The numbers that follow are not calculations or measurements: all are machine-learned estimates of what the specified method would give. Some random noise has been added.

The short answer is that the ML-estimated HSE06 incremental binding energy (separate cluster and interstitial minus the combined complex, all neutral) for the vacancy-dopant cluster Al3V in Ge (Fd-3m) after capturing one Mn atom in an interstitial position is about 2.7 eV.
For reference, the ML-estimated HSE06 defect binding energy (pair and separate parts all uncharged, positive means bound) for the Sb_Ge substitutional defect and Sr on a host lattice site on neighbouring sites in germanium is 1.8 eV.
ML-estimated HSE06 | a defect pair in SiGe, ordered as zinc blende (the real alloy is random) with a single Re atom replacing Ge next to the C_Si substitutional defect | binding energy (drop in energy from two distant neutral defects to one neutral pair) | 0.9 eV
At the ML-estimated HSE06 level, the pair stabilization energy (energy saved by combining two neutral defects into a neutral complex) for substitutional S on the O site next to a single O vacancy in SrTiO3 (I4/mcm) is about 0.63 eV.
The ML-estimated HSE06 binding energy (energy released when two neutral defects form a neutral pair) for the Br_O substitutional defect and H at an interstitial site side by side in ZnO is about 0.0 eV.
For a complex of the S-on-O substitution and Ba at a site normally held by Hf at nearest-neighbour separation in monoclinic HfO2 (remark: all defects neutral), the pairwise binding energy at the ML-estimated HSE06 level of theory is 0.9 eV.
If you need the best-site segregation energy for the Os/Ge(001) heterointerface hosting the Al-on-Ge substitution (remark: an idealized interface), ML-estimated r2SCAN gives -1.0 eV.
